Compound, Symmetry, Theory, Interband contribution to ε2 at 5 eV
SrMg3Rh4, "P4/mmm, No. 123", ML-DFT (r2SCAN), 5.3
YPt4Cu, F-43m, ML-DFT (r2SCAN), 7.0
LiNb5Ru6, "I4/m, No. 87", ML-DFT (r2SCAN), 15
Sc2RuPt, "P4/mmm, No. 123", ML-DFT (r2SCAN), 13
NiScO2, "P42/mmc, No. 131", ML-DFT (r2SCAN), 3.0
La2Mg2Ga, "Cmmm, No. 65", ML-DFT (r2SCAN), 5.3
CaCu2Mn, "P63/mmc, No. 194", ML-DFT (r2SCAN), 4.3
Ag8In3, C2/m, ML-DFT (r2SCAN), 3.2
La4Cu2Sn, Cmcm, ML-DFT (r2SCAN), 6.5
BaSr4Sc3Al8Ge8, "P4mm, No. 99", ML-DFT (r2SCAN), 7.6
Ti4V4P5Ir5Ru2, "I-42m, No. 121", ML-DFT (r2SCAN), 11
NiB4Zn3, "P4/mmm, No. 123", ML-DFT (r2SCAN), 9